Neural-network predictions for materials that may not exist

Ca3ScCrO6 [R-3c], (10-11) surface by ML-r²SCAN+U → filled surface states above valence top 0.419 eV
C18H16CdN14O2 [P-1], (110) surface by ML-r²SCAN+rVV10 → filled surface states above valence top 0.234 eV